Machine-learning estimates, not calculations

Pm-3m CuAu3(100) on P-3m1 Sm2O2S(0001) by ML-estimated r2SCAN+rVV10 (remark: this method failed a lab check: work of separation) -> work of separation 1.06 J m-2
rhombohedral ScCl3(0001) with a hexagonal MoSe2(0001) overlayer by ML-estimated r2SCAN+rVV10 -> work of separation 0.25 J m-2
tetragonal Nb5Si3(101) with a hexagonal Pt2Ge(11-21) overlayer by ML-estimated r2SCAN+rVV10 -> work of separation 4.1 J m-2
rhombohedral RbLaS2(10-14) with a hexagonal BaAgSb(11-20) overlayer by ML-estimated r2SCAN+rVV10 -> work of separation 0.57 J m-2
perovskite YCrO3(100) with a tetragonal Mn2Au(001) overlayer by ML-estimated r2SCAN+rVV10 (remark: this method failed a lab check: work of separation) -> work of separation 2.07 J m-2
orthorhombic W2C(101) with a cubic Ir(111) overlayer by ML-estimated r2SCAN+rVV10 -> work of separation 4.96 J m-2
C2/c BiVO4(11-1) on R-3c TeO3(01-12) by ML-estimated r2SCAN+rVV10 -> work of separation 0.76 J m-2
α2-Ti3Al(10-10) with a hexagonal Re(0001) overlayer by ML-estimated r2SCAN+rVV10 -> work of separation 5.38 J m-2
rhombohedral ScAlCO(01-12) with an orthorhombic NiGe(011) overlayer by ML-estimated r2SCAN+rVV10 (remark: this method failed a lab check: work of separation) -> work of separation 1.39 J m-2
orthorhombic Sr3GeO(100) with a monoclinic HfS3(001) overlayer by ML-estimated r2SCAN+rVV10 -> work of separation 1.34 J m-2
Fd-3m YIr2(111) on P6422 TaSi2(0001) by ML-estimated r2SCAN+rVV10 -> work of separation 4.03 J m-2
fluorite CaF2(110) with a B2 VTc(100) overlayer by ML-estimated r2SCAN+rVV10 (remark: this method failed a lab check: work of separation) -> work of separation 1.12 J m-2
cubic ScPd3(110) with a B2 TbMg(100) overlayer by ML-estimated r2SCAN+rVV10 -> work of separation 3.76 J m-2
R-3m SmSI(0001) on Fm-3m Rb2O(111) by ML-estimated r2SCAN+rVV10 -> work of separation 0.45 J m-2
rhombohedral RbLaO2(0001) with a tetragonal CuInS2(101) overlayer by ML-estimated r2SCAN+rVV10 -> work of separation 0.34 J m-2
cubic Ge(110) with a monoclinic TaSe3(001) overlayer by ML-estimated r2SCAN+rVV10 (remark: this method failed a lab check: work of separation) -> work of separation 0.87 J m-2
trigonal Pr2O3(0001) with a tetragonal BaMoO4(001) overlayer by ML-estimated r2SCAN+rVV10 -> work of separation 0.95 J m-2
rhombohedral NaYS2(10-14) with a B2 TiRe(100) overlayer by ML-estimated r2SCAN+rVV10 (remark: this method failed a lab check: work of separation) -> work of separation 1.56 J m-2
Cu3Au(111) on LiYF4(112) (scheelite structure) by ML-estimated r2SCAN+rVV10 (remark: this method failed a lab check: a work of adhesion's change between two substrates) -> work of separation 0.42 J m-2
hexagonal InGaO3(0001) with a hexagonal NbN(10-10) overlayer by ML-estimated r2SCAN+rVV10 (remark: this method failed a lab check: work of separation) -> work of separation 0.97 J m-2
tetragonal Ba4Sb2O(001) with a rhombohedral Ge4As2Te7(0001) overlayer by ML-estimated r2SCAN+rVV10 -> work of separation 0.53 J m-2
Im-3m Nb(110) on P6/mmm SrPd5(11-21) by ML-estimated r2SCAN+rVV10 -> work of separation 3.97 J m-2
Fm-3m Rh(111) on R3m InSe(0001) by ML-estimated r2SCAN+rVV10 (remark: this method failed a lab check: work of separation) -> work of separation 1.19 J m-2
CoAl(110) on Y2Si2O7(110) (thortveitite structure) by ML-estimated r2SCAN+rVV10 (remark: this method failed a lab check: a work of adhesion's change between two substrates) -> work of separation 1.03 J m-2
rhombohedral InBO3(10-14) with a δ-Ni2Si(001) overlayer by ML-estimated r2SCAN+rVV10 (remark: this method failed a lab check: work of separation) -> work of separation 1.61 J m-2
tetragonal MoSi2(001) with a rhombohedral Sb(0001) overlayer by ML-estimated r2SCAN+rVV10 -> work of separation 0.97 J m-2
P-3m1 Pr2O2S(0001) on P-31m SrSb2O6(10-11) by ML-estimated r2SCAN+rVV10 -> work of separation 1.53 J m-2
tetragonal Ba2ZrO4(110) with a β′-TaRu(110) overlayer by ML-estimated r2SCAN+rVV10 (remark: this method failed a lab check: work of separation) -> work of separation 1.86 J m-2
trigonal BeF2(10-10) with a cubic Mo3Si(110) overlayer by ML-estimated r2SCAN+rVV10 (remark: this method failed a lab check: work of separation) -> work of separation 0.96 J m-2
P4/mmm FePt(001) on Pn-3m Cu2O(110) by ML-estimated r2SCAN+rVV10 (remark: this method failed a lab check: work of separation) -> work of separation 2.46 J m-2
orthorhombic Pd7Se4(110) with a hexagonal Ta2GaC(0001) overlayer by ML-estimated r2SCAN+rVV10 -> work of separation 4.17 J m-2
PbFCl-type BaHBr(001) with a hexagonal PrBr3(11-20) overlayer by ML-estimated r2SCAN+rVV10 -> work of separation 0.26 J m-2